Estimated by a model fitted to DFT

Task: estimate the estimated r2SCAN result for the 0 state of Cd_Si with a neighbouring V_Si in 4H-SiC.
Answer: energy barrier for diffusion (excluding formation) 4.76 eV

Task: estimate the ML-estimated r2SCAN result for Br on interstitial sites, q = +3 in La2O3 in P-3m1 (hexagonal).
Answer: migration barrier 1.45 eV

Q: What does ML-predicted r2SCAN give for diffusing Au interstitials in the +1 charge state in CaF2 (fluorite-type)?
A: The migration energy is 1.29 eV.

Task: estimate the ML-HSE06 result for mobile interstitial Zn in charge state +2 in ZrO2 (monoclinic).
Answer: kinetic barrier to long-range diffusion 2.18 eV